AlF<sub>3</sub> (aluminium fluoride) (Pnma) | ML-r2SCAN+rVV10 | bulk modulus B: 67 GPa